Surrogate-model predictions

Within ML-predicted r2SCAN+rVV10, Pm-3m KMgF3(100) on Pm-3m Rb3AuO(100) is found to have a W<sub>sep</sub> of 0.3 J/m2.

Y(0001) deposited on FeB-structured ZrSi(210) was studied in ML-predicted r2SCAN+rVV10 (remark: this method has passed no lab check, and failed one on pairs that react), where its W<sub>sep</sub> equals 2.5 J/m2.

the Fm-3m NdSe(100)/R-3 Ba<sub>2</sub>BiSbO<sub>6</sub>(11-20) interface was studied in ML-predicted r2SCAN+rVV10 (remark: this method failed a lab check: work of separation), where its W<sub>sep</sub> equals 1.9 J/m2.

the Cmcm HfSi<sub>2</sub>(021)/Fm-3m NiO(100) interface was studied in ML-predicted r2SCAN+rVV10 (remark: this method failed a lab check: work of separation), where its W<sub>sep</sub> equals 1.1 J/m2.